Estimated by a model fitted to DFT

{"compound": "SiC", "system": "S in interstitial configuration in charge state +1, 4H", "method": "surrogate HSE06", "migration barrier [eV]": 1.94}
{"compound": "α-Al2O3", "system": "Fe occupying one Al site as a nearest neighbour of Ga substituting for Al", "method": "estimated HSE06", "binding energy for all-neutral constituents [eV]": 0}
{"compound": "hafnon, HfSiO4", "system": "nearest-neighbor pair of tantalum at a hafnium site and boron in place of one silicon atom", "method": "ML-predicted HSE06", "remark": "shallow levels aren't counted", "position of the +1/0 level above the VBM [eV]": 0.79}
{"compound": "bulk hexagonal BN", "system": "first-neighbour pair formed by the S_N substitutional defect and the Lu-on-B substitution", "method": "ML-estimated HSE06", "equilibrium binding energy at mid-gap [eV]": 0.57}
{"compound": "rhombohedral LaAlO3", "space_group": "R-3c", "system": "F_O-Cu_i complex", "method": "ML-estimated HSE06", "neutral binding energy [eV]": 1.1}
{"compound": "wurtzite GaN", "system": "Cu on Ga's site next to interstitial C", "method": "surrogate HSE06", "binding energy of the pair in charge state +2 [eV]": 1.73}
{"compound": "2H-AlN", "system": "Ca substituting for Al paired with a N atom at an interstitial site", "method": "estimated HSE06", "binding energy in the neutral charge state [eV]": 2.25}
{"compound": "ZrO2", "system": "N(O) diffusing via V(O) in the +1 charge state, tetragonal", "method": "ML-estimated r2SCAN", "long-range migration barrier [eV]": 1.14}
{"compound": "monoclinic HfO2", "system": "Na at a site normally held by Hf as a nearest neighbour of an extra C atom between lattice sites", "method": "surrogate HSE06", "binding energy associated with Na_Hf(-3) + C_i(+1) → Na_Hf–C_i(-2) [eV]": 1.85}
{"compound": "bixbyite In2O3", "system": "S replacing an O atom next to a Zr atom occupying an In site", "method": "estimated HSE06", "binding energy associated with S_O(+2) + Zr_In(+1) → S_O–Zr_In(+3) [eV]": -0.81}
{"compound": "zinc-blende GaAs", "system": "Ge at a site normally held by Ga directly beside Ti on the Ga sublattice", "method": "surrogate HSE06", "binding energy (positive if they attract) (Ge_Ga(+1) + Ti_Ga(0) → Ge_Ga–Ti_Ga(+1)) [eV]": -0.01}
{"compound": "Ga2O3", "system": "Cu on Ga moving with a neighbouring V_Ga with charge -5, β-phase", "method": "surrogate r2SCAN", "kinetic barrier to long-range diffusion [eV]": 1.84}
{"compound": "InGaZnO4", "space_group": "P2/m", "system": "P on Zn's site next to interstitial Zn, an ordered alloy", "method": "ML-predicted HSE06", "binding energy (positive if they attract) (P_Zn(+1) + Zn_i(+2) → P_Zn–Zn_i(+3)) [eV]": 0.1}
{"compound": "GeO2", "space_group": "P42/mnm", "system": "Mn_i [+4], rutile", "method": "ML-estimated HSE06", "migration energy [eV]": 1.36}
{"compound": "diamond cubic Si", "space_group": "Fd-3m", "system": "V_Si vacancy paired with a C_i interstitial", "method": "estimated HSE06", "neutral-state association energy [eV]": 3.23}
{"compound": "wurtzite ZnO", "system": "Hf substituting for Zn next to Zr replacing a Zn atom", "method": "ML-HSE06", "association energy for Hf_Zn(+2) + Zr_Zn(+2) + e⁻ → Hf_Zn–Zr_Zn(+3) [eV]": -1.19}